{"formula": "PbHfO3/BaSnO3 on Ca0.5Pb0.5HfO3(001)", "xc": "an ML model of a dielectric-dependent hybrid + SOC", "remark": "this method failed a lab check", "valence band lineup (PbHfO3 measured from BaSnO3) [eV]": 1.40}
{"formula": "La2Mg6In6Au29", "sg": "P63/mmc", "xc": "ML-r2SCAN", "heat of formation [eV/atom]": -0.42}
{"formula": "YZn(100) [Pm-3m]/ZrN(100) [Fm-3m]", "xc": "ML-r2SCAN+rVV10", "remark": "this method failed a lab check", "separation work [J/m^2]": 2.15}
{"formula": "WIr on AlGaAs2(110)", "xc": "ML-r2SCAN", "interface energy E_int [J/m^2]": 1.22}
{"formula": "Te9As2P4", "sg": "R-3m", "case": "As and Te on each other's sites, charge: 0", "xc": "ML-r2SCAN+rVV10", "swap energy ΔE_swap for two nearby atoms [eV]": 0.20}
{"formula": "Sr4RhTaO8", "sg": "Cmmm", "case": "Br on O's site, in the growth that favours it most", "xc": "ML-r2SCAN with HSE06 band edges", "remark": "further charges may be stable", "defect formation energy with EF halfway between the VBM and CBM [eV]": 2.78}
{"formula": "Y2ScN3", "sg": "P-1", "xc": "ML-r2SCAN", "bulk elastic modulus [GPa]": 173}
{"formula": "amorphous Ta48Al35Si17 oxide", "xc": "an ML model of a learned potential", "density ρ [g/cm3]": 4.96}
{"formula": "P11H7ClN4O", "sg": "P-1", "xc": "ML-r2SCAN+rVV10", "heat of formation [eV/atom]": -0.32}
{"formula": "Ni2Mg3Te3O16", "sg": "Cm", "xc": "ML-r2SCAN+U", "estimated energy gap [eV]": 0.69}
{"formula": "amorphous Ga0.51Ta0.49O1.99", "xc": "ML-r2SCAN with HSE06's shift", "remark": "a learned potential made the glass; this method failed a lab check", "estimated Eg (Tauc) [eV]": 4.83}
{"formula": "GeMo2O8", "sg": "P213", "case": "(2 1 1) face", "xc": "ML-r2SCAN", "ionisation energy [eV]": 8.37}